Neural-network predictions for known or invented materials (not simulated directly)

We ran ML-r2SCAN meta-GGA on neutral Va_W in WInO3 [C2/m] (W-rich) and found that its E_form is 2.96 eV.
We ran ML-r²SCAN with HSE06's shift on amorphous Si72Y22Ge6 oxide (remark: a learned potential made the glass; this method failed a lab check) and found that its estimated Tauc band gap is 6.36 eV.
We ran ML-r2SCAN meta-GGA on Au6AgGa3Ba12 [P4mm] and found that its shear modulus is 11.8 GPa.
We ran ML-r2SCAN meta-GGA on Al5Ni3S [R-3m] and found that its estimated band gap is 0.00 eV.
We ran ML-r²SCAN+rVV10 on Pb4PoS3 [Pm-3m] and found that its static relative permittivity is 185.
We ran ML-r²SCAN+rVV10 with HSE06 band edges on NaCl(100) (Fm-3m) deposited on BeSe(100) (F-43m) and found that its ΔEv (NaCl relative to BeSe) is -3.65 eV.
We ran ML-r²SCAN+U on WAlSr2O6 [P21/c] and found that its shear modulus is 88 GPa.
When monolayer MoSe2 on Ca2N is calculated with ML-r²SCAN+rVV10, the unrelaxed W_sep is 1.55 J/m^2.
We ran ML-r²SCAN with hybrid band edges on a GaN channel with an a-Ba0.7Y0.3Se1.15 dielectric (remark: a learned potential made the glass; this method failed a lab check) and found that its ΔEc (Ba0.7Y0.3Se1.15 relative to GaN) is 1.03 eV.
When the ZrCa2O4 (111) surface [Pbam] is calculated with ML-r2SCAN meta-GGA, the ionization potential is 4.98 eV.
We ran ML-r²SCAN+rVV10 on a neutral Br vacancy in Cs9Li3As2Br6 [R-3m] (Br-rich) and found that its E_form is 4.42 eV.
When CrIn2Rb3Se6 [C2/m] is calculated with ML-r²SCAN+rVV10, the mh is 1.39 mₑ.